To the reader: each result here is what a machine-learned model estimates the named functional would give, not a calculation or measurement. Some random noise has been added.

The ML-predicted HSE06 prediction for the binding energy (neutral pair relative to its separate neutral parts, positive if bound) of the first-neighbour pair formed by Zn at an interstitial site and Mn at an interstitial site in diamond is 5.0 eV.
Modelling the W(110)/rock salt-type NbN(110) junction incorporating Al at 6.1 atoms per nm² (remark: this method has passed no lab check, and failed one on pairs that react) with ML-predicted r2SCAN+rVV10, one finds that the relaxed interfacial work of separation is 4.1 J/m2.
Estimated dopant segregation energy (best interface site relative to the semiconductor interior, negative if the interface is preferred) for substitutional In on the Si site where NbGe2 (CrSi2 type) meets Si(111) (remark: an idealized interface) (ML-predicted r2SCAN): -1.2 eV.
If you need the work of separation for ZrO2(101) (tetragonal zirconia structure) covered first with 1.2e15 atoms/cm² of B and then with Bi(0001) (remark: not checked against measurements), ML-predicted r2SCAN gives 0.3 J/m².
Modelling W at a site normally held by Ge and interstitial S on neighbouring sites in germanium with ML-predicted HSE06, one finds that the pair binding energy (neutral charge states, negative if unbound) is 1.69 eV.
ML-predicted r2SCAN+rVV10 impurity-modified work of separation for Au(001) on CrB-type VB(111) with an amount of S equivalent to 0.17 ML between them (remark: this method has passed no lab check, and failed one on pairs that react): about 2.20 J/m2.
In the ML-predicted HSE06 description of the nearest-neighbour pair of a single Ta interstitial and a single Sc interstitial in AlN (P63mc), the binding energy (separated minus paired, all defects neutral) is 0.89 eV.
Note on the nearest-neighbour configuration of As occupying one F site and an extra Ag atom between lattice sites in CaF2 (Fm-3m): pair binding strength (energy by which the neutral pair lies below its separate neutral constituents) with ML-predicted HSE06 is 5.2 eV.
For the segregation energy (energy change on moving the dopant from inside the semiconductor to its most stable interface site) of B substituting for Si at the buried interface of V3Si-covered Si(110) (remark: an idealized interface), ML-predicted r2SCAN yields about -1.0 eV.
ML-predicted HSE06 neutral complex binding energy for Sc at an interstitial site and an extra B atom between lattice sites in adjacent positions in the Si lattice: 1.9 eV.
For a single Ti interstitial where PtGe2 (CaCl2 type) meets Ge(001) (remark: an idealized interface), we find the ML-predicted r2SCAN dopant segregation energy to be -2.7 eV.
This section concerns the 1NN complex of one Sr atom in place of a host Si atom with the Mg-on-Ge substitution in SiGe, whose defect-pair binding energy (all species neutral, positive for attraction) in ML-predicted HSE06 is about 2.6 eV.
This section concerns Pt(001) on ZrO2(001) (tetragonal zirconia structure) with B at an areal density of 13.9 nm^-2 between them (remark: this method failed a lab check: a work of adhesion's change between two substrates), whose relaxed film-substrate work of separation in ML-predicted r2SCAN+rVV10 is 2.15 J/m2.
With the ML-predicted HSE06 functional, the pair binding energy (energy of the isolated neutral defects minus that of the neutral pair) for the first-neighbour pair formed by Cr at an interstitial site and Cl substituting for C in 3C-SiC works out to 1.43 eV.
Here the binding energy of the added interstitial for one Mn atom in an interstitial position attached to a vacant site bordered by two B in substitutional positions in Ge (Fd-3m) (remark: all defects neutral) is given by ML-predicted HSE06 as 4.3 eV.
For Sb substituting for Ge at the boundary between Ge(001) and a film of amorphous Zr0.8Sc0.2O1.9 (remark: an idealized interface; a learned potential made the glass), ML-predicted r2SCAN gives the interfacial segregation energy (energy at the preferred interface site, taking the semiconductor interior as zero) as about -0.50 eV.
Q: What is the ML-predicted r2SCAN dopant segregation energy (best interface site relative to the semiconductor interior, negative if the interface is preferred) for one Zn atom in an interstitial position at the interface between Yb and Si(111) (remark: an idealized interface)? A: -2.8 eV.
